# Learned estimates of DFT results for materials that may not exist (not calculations)

Crystal  Space group  Method  Remark  Result
Rh2Ge contact to H-terminated diamond(111)  -  ML-r²SCAN  -  interfacial energy γ 0.34 J m⁻²
MgVF5  R-3m  ML-r2SCAN+U  without LO-TO splitting  ω_max(Γ) 642 1/cm